Estimates for ideal, clean interfaces

R-3m LaCuO2(01-12) on I4/mmm Sm2O2Te(103) by estimated r²SCAN+rVV10 => W_sep 1.1 J m⁻²
TaN(11-20) [P-6m2]/SiO2(001) [P4_12_12] junction by estimated r²SCAN+rVV10 (remark: this method failed a lab check: work of separation) => W_sep 2.7 J m⁻²